Machine-learning estimates, not calculations

According to ML-predicted r2SCAN+rVV10, Pm-3m ErMg(100) on top of Fm-3m magnesium silicide (110) (remark: this method failed a lab check: work of separation) has a W_sep of 1.98 J m-2.
At the ML-predicted r2SCAN+rVV10 level, Pm-3m SrMg(111) on top of Cmc21 barium magnesium fluoride (010) (remark: this method failed a lab check: work of separation) shows a W_sep of 0.5 J m-2.
According to ML-predicted r2SCAN+rVV10, I4/mmm tungsten disilicide (110) on top of I222 Ag2BaSnS4(010) (remark: this method failed a lab check: work of separation) has a W_sep of 1.3 J m-2.
According to ML-predicted r2SCAN+rVV10, Pm-3m TiRu(111) on top of C2/m Ni3Sn4(001) has a W_sep of 3.53 J m-2.
According to ML-predicted r2SCAN+rVV10, I4/mmm indium(101) on top of Pa-3 palladium diarsenide (111) has a W_sep of 1.69 J m-2.
According to ML-predicted r2SCAN+rVV10, the barium tungstate (101)–lead(111) interface (remark: this method failed a lab check: a work of adhesion's change between two substrates) has a W_sep of 0.38 J m-2.
At the ML-predicted r2SCAN+rVV10 level, Fd-3m LuRh2(100) on top of Fm-3m lead telluride (100) (remark: this method failed a lab check: work of separation) shows a W_sep of 1.96 J m-2.
According to ML-predicted r2SCAN+rVV10, I4/m Ti4O5(101) on Pbam Ru5Si3(100) has a W_sep of 4.56 J m-2.
At the ML-predicted r2SCAN+rVV10 level, Pm-3m HfIr3(100) on Fm-3m NdSb(100) shows a W_sep of 3.25 J m-2.
According to ML-predicted r2SCAN+rVV10, Pm-3n V3Sb(110) on Fm-3m PbF2(110) (remark: this method failed a lab check: work of separation) has a W_sep of 2.3 J m-2.
At the ML-predicted r2SCAN+rVV10 level, Pm-3m SrHg(110) on top of Fddd RuAl2(111) (remark: this method failed a lab check: work of separation) shows a W_sep of 1.71 J m-2.
According to ML-predicted r2SCAN+rVV10, Pm-3m TbMg(100) on top of Cmcm tantalum(V) nitride (110) (remark: this method failed a lab check: work of separation) has a W_sep of 3.12 J m-2.
At the ML-predicted r2SCAN+rVV10 level, P-6m2 molybdenum monocarbide (10-10) on top of Fm-3m lead sulfide (100) (remark: this method failed a lab check: work of separation) shows a W_sep of 1.24 J m-2.
According to ML-predicted r2SCAN+rVV10, I-4 Zr3Te(110) on P63/mmc Hf(0001) has a W_sep of 3.84 J m-2.
At the ML-predicted r2SCAN+rVV10 level, Pnma iron monoboride (001) on top of P42/mnm germanium dioxide (100) (remark: this method failed a lab check: work of separation) shows a W_sep of 1.43 J m-2.
At the ML-predicted r2SCAN+rVV10 level, Cmcm scandium monosilicide (111) on top of Fm-3m platinum(111) shows a W_sep of 4.43 J m-2.
According to ML-predicted r2SCAN+rVV10, P63/mmc hafnium(0001) on top of I4/mmm Ba2ZnN2(001) (remark: this method failed a lab check: work of separation) has a W_sep of 1.53 J m-2.
At the ML-predicted r2SCAN+rVV10 level, Pmc21 InGaN2(010) [wurtzite (10-10)] on top of P42/mnm magnesium fluoride (101) shows a W_sep of 0.66 J m-2.
At the ML-predicted r2SCAN+rVV10 level, Pnma SrZnO2(001) on P42/m La2Pd2O5(100) shows a W_sep of 1.67 J m-2.
According to ML-predicted r2SCAN+rVV10, I4/mmm Y2BiO2(103) on top of Fm-3m vanadium dihydride (111) has a W_sep of 1.18 J m-2.
According to ML-predicted r2SCAN+rVV10, Fm-3m copper(111) on top of P63/mmc Pm(0001) has a W_sep of 2.81 J m-2.
According to ML-predicted r2SCAN+rVV10, Pbcn Mo2C(010) on I-4 Ti3Ge(110) has a W_sep of 5.31 J m-2.
At the ML-predicted r2SCAN+rVV10 level, Fd-3m ScNi2(111) on top of P-3m1 hafnium disulfide (0001) (remark: this method failed a lab check: work of separation) shows a W_sep of 1.62 J m-2.
According to ML-predicted r2SCAN+rVV10, Fd-3m NdPt2(100) on R-3c LaAlO3(01-12) (remark: this method failed a lab check: work of separation) has a W_sep of 2.84 J m-2.
According to ML-predicted r2SCAN+rVV10, C2/m Nb2Se(100) on top of P31c germanium nitride (10-10) (remark: this method failed a lab check: work of separation) has a W_sep of 2.06 J m-2.
According to ML-predicted r2SCAN+rVV10, I4/mcm Mo5Ge3(101) on top of R-3 magnesium titanate (01-12) (remark: this method failed a lab check: work of separation) has a W_sep of 1.74 J m-2.
According to ML-predicted r2SCAN+rVV10, I4/mmm NbGa3(101) on top of P-3m1 Mg3Nb6O11(10-10) (remark: this method failed a lab check: work of separation) has a W_sep of 1.86 J m-2.
According to ML-predicted r2SCAN+rVV10, I4/mcm pentatantalum trisilicide (110) on top of P42/mnm RuIn3(101) (remark: this method failed a lab check: work of separation) has a W_sep of 3.49 J m-2.
At the ML-predicted r2SCAN+rVV10 level, Pm-3m strontium titanate (100) on top of Fm-3m lithium antimonide (110) shows a W_sep of 1.37 J m-2.
According to ML-predicted r2SCAN+rVV10, P21/m tantalum triselenide (10-1) on top of Fm-3m lead sulfide (110) (remark: this method failed a lab check: work of separation) has a W_sep of 0.32 J m-2.
At the ML-predicted r2SCAN+rVV10 level, I4/mmm NbPd3(001) on top of P63/mmc Zr2InN(0001) shows a W_sep of 4.79 J m-2.
At the ML-predicted r2SCAN+rVV10 level, P-6m2 zirconium monotelluride (11-20) on top of C2/m niobium ditelluride (20-1) shows a W_sep of 1.29 J m-2.